Machine-learning estimates, not calculations

{"compound": "hexagonal PtSn (101̄0) grown on hexagonal CdSe (112̄0)", "method": "ML-estimated r²SCAN+rVV10", "remark": "this method failed a lab check: work of separation", "interface separation energy [J m⁻²]": 0.7}